compound  symmetry  functional  bulk modulus [GPa]
monoclinic RbMnMo2O8  C2/m  ML-r2SCAN+U  24
tetragonal Pd6YSb  P4/mmm  ML-r²SCAN  149
orthorhombic Rh2TiCu  Cmcm  ML-r²SCAN  218
hexagonal HoPt2In  P6_3/mmc  ML-r²SCAN  137
tetragonal La2ZrV4Fe3  P-4m2  ML-r²SCAN  71
orthorhombic UVSn2O6  Fmm2  ML-r2SCAN+U  62
tetragonal SrAu3Al4  P4/mmm  ML-r²SCAN  92
trigonal ScTlSiGeSe6  P-31m  ML-r2SCAN+rVV10  23